At the ML-r2SCAN+rVV10 with HSE06 band edges level, an I-for-Se substitution (ISe) in stannous selenide (space group Pnma) (remark: further charges may be stable) shows a donor level (+/0) above Ev of 0.99 eV.
At the ML-HSE06 level, a Se-for-F substitution (SeF) in yttrium(III) fluoride (space group Pnma) (remark: further charges may be stable) shows a donor level (+/0) above Ev of 3.85 eV.
According to ML-r2SCAN+rVV10 with HSE06 band edges, interstitial Se in LiGaSe2 (space group I-42d) (remark: further charges may be stable) has a donor level (+/0) above Ev of 0.53 eV.
According to ML-r2SCAN with HSE06 band edges, La on Ba's site in BaW2O8 (space group P213) (remark: further charges may be stable) has a donor level (+/0) above Ev of 3.97 eV.
At the ML-HSE06 level, Zr on Sr's site in SrSe (space group Fm-3m) (remark: further charges may be stable) shows a donor level (+/0) above Ev of 2.53 eV.
According to ML-r2SCAN with HSE06 band edges, a Nb-for-Si substitution (NbSi) in BaSi2O2N2 (space group Pbcn) (remark: further charges may be stable) has a donor level (+/0) above Ev of 3.27 eV.
According to ML-HSE06, interstitial Sr in Sr3TeSe2 (space group Cc) (remark: further charges may be stable) has a donor level (+/0) above Ev of 2.95 eV.
At the ML-DD-RSH-CAM level, a H interstitial defect (H_i) in Er2V3Ga2Bi3O18 (space group I-42d) (remark: further charges may be stable; 4f levels left out) shows a donor level (+/0) above Ev of 2.79 eV.
At the ML-r2SCAN with HSE06 band edges level, the N vacancy (VN) in RaMg3TiN4 (space group Cm) (remark: further charges may be stable) shows a donor level (+/0) above Ev of 2.62 eV.
At the ML-HSE06 level, a F-for-Se substitution (FSe) in RbAgSe4 (space group P2_12_12_1) (remark: further charges may be stable) shows a donor level (+/0) above Ev of 0.50 eV.
According to ML-r2SCAN with HSE06 band edges, a Zn-for-Mg substitution (ZnMg) in α-PbO2-type magnesium difluoride (remark: further charges may be stable) has a donor level (+/0) above Ev of 2.22 eV.
At the ML-r2SCAN with HSE06 band edges level, a Pr-for-Ba substitution (PrBa) in BaSi(PO4)2 (space group C2/m) (remark: further charges may be stable; 4f levels left out) shows a donor level (+/0) above Ev of 5.46 eV.